Learned estimates of DFT results for known or invented materials

ML-r2SCAN+rVV10 run on B1 ErAs(100) on 3C-Ag(110) finished: work function of ErAs minus that of Ag = -0.2 eV